Machine-learning estimates, not calculations

estimated r2SCAN+rVV10 predicts that tetragonal Nb₅Si₃(100) grown on tetragonal AcOBr(001) (remark: this method failed a lab check: work of separation) has a work per unit area to separate the interface into two free surfaces of 0.4 J m-2.
estimated r2SCAN+rVV10 gives hexagonal WC(101̄0) grown on orthorhombic Ta₃N₅(023) (remark: this method failed a lab check: work of separation) a work per unit area to separate the interface into two free surfaces of 2.2 J m-2.